Estimates for ideal, clean interfaces

Pbcn Mo2C(101) on Cmcm BaZnOS(110) by ML-r2SCAN+rVV10 (remark: this method failed a lab check: work of separation) => interfacial work of separation 2.5 J m⁻²
Zr₂InN (0001)/CuAl₂ (110) stack by ML-r2SCAN+rVV10 => interfacial work of separation 3.5 J m⁻²
P-6m2 LiPd(10-10) on R-3m NaLuS2(10-14) by ML-r2SCAN+rVV10 (remark: this method failed a lab check: work of separation) => interfacial work of separation 1.3 J m⁻²
orthorhombic perovskite BaTiO₃ (100)/BaH₂ (001) stack by ML-r2SCAN+rVV10 => interfacial work of separation 1.5 J m⁻²
CoS₂ (100)/Pd₄Se (001) stack by ML-r2SCAN+rVV10 => interfacial work of separation 1.9 J m⁻²
TaTe₄ (100)/Ca₄Bi₂O (001) stack by ML-r2SCAN+rVV10 (remark: this method failed a lab check: work of separation) => interfacial work of separation 0.5 J m⁻²
SrHg (111)/Si (110) stack by ML-r2SCAN+rVV10 (remark: this method failed a lab check: work of separation) => interfacial work of separation 1.8 J m⁻²
SnF₃ (111)/Cu₂ZnSiTe₄ (103) stack by ML-r2SCAN+rVV10 => interfacial work of separation 0.4 J m⁻²
Na₂S (111)/Sc₂O₂S (0001) stack by ML-r2SCAN+rVV10 => interfacial work of separation 0.3 J m⁻²
LiAlSi (110)/TiO₂ (110) [P4₂/mnm] stack by ML-r2SCAN+rVV10 => interfacial work of separation 1.2 J m⁻²
Fe₄N (100)/cubic SrZrO₃ (100) stack by ML-r2SCAN+rVV10 (remark: this method failed a lab check: work of separation) => interfacial work of separation 2.3 J m⁻²
P4/nmm BaHI(001) on Pm-3m BaZrO3(100) by ML-r2SCAN+rVV10 => interfacial work of separation 0.3 J m⁻²
SrS (100)/ZnSb₂O₆ (100) stack by ML-r2SCAN+rVV10 => interfacial work of separation 0.7 J m⁻²
Sr₃Sn₂O₇ (100)/GaAs (110) stack by ML-r2SCAN+rVV10 => interfacial work of separation 0.6 J m⁻²
ScPd₃ (111)/Ti₅Si₄ (001) stack by ML-r2SCAN+rVV10 => interfacial work of separation 3.3 J m⁻²
Pm-3m SmRh(100) on R-3m NaRhO2(10-14) by ML-r2SCAN+rVV10 (remark: this method failed a lab check: work of separation) => interfacial work of separation 3 J m⁻²
NbSe₂ (0001)/BaBiO₃ (111) stack by ML-r2SCAN+rVV10 (remark: this method failed a lab check: work of separation) => interfacial work of separation 0.6 J m⁻²
InGaAs₂ (001) [zincblende (100)]/tetragonal BaTiO₃ (100) stack by ML-r2SCAN+rVV10 => interfacial work of separation 1.3 J m⁻²
body-centered cubic W (111)/NbSe₂ (0001) stack by ML-r2SCAN+rVV10 => interfacial work of separation 2.2 J m⁻²
CoSn₂ (101)/WC (101̄0) stack by ML-r2SCAN+rVV10 => interfacial work of separation 2.4 J m⁻²
Cr₃Si (110)/tetragonal PbTiO₃ (100) stack by ML-r2SCAN+rVV10 (remark: this method failed a lab check: work of separation) => interfacial work of separation 2.8 J m⁻²
ZrSe₃ (001)/CaS (100) stack by ML-r2SCAN+rVV10 => interfacial work of separation 0.3 J m⁻²
TaP (101)/TiB₂ (101̄2) stack by ML-r2SCAN+rVV10 => interfacial work of separation 3.2 J m⁻²
BaPd (010)/BaMg₂P₂ (0001) stack by ML-r2SCAN+rVV10 (remark: this method failed a lab check: work of separation) => interfacial work of separation 0.7 J m⁻²